Ba7Br2F12 (P-6), at 300 K by ML-r2SCAN meta-GGA -> CV/V 1.94 MJ/(m³ K)